Estimates, from a fitted model

For each compound: ML-estimated band gap [electron-volts]; ML-estimated electronic dielectric constant; ML-estimated maximum zone-centre phonon frequency [cm⁻¹]; ML-estimated θ_D [K]
MnZn(GeP2)2, 1.3, 11.1, 389, 372
Ag2HgI3Cl, 2.6, 4.61, 208, 82.2
Y4Ti(SO)4, 1.0, 5.9, 603, 384
Cs1.4Rb0.6MnTe2, 2.5, 4.38, 199, 118
Bi2GeS2, 0.62, 15.0, 314, 169
Nd2PdO4, 1.2, 5.9, 562, 387
Al2GePbSe6, 2.0, 7.4, 419, 198
MnZrSe3, 1.1, 9.7, 250, 220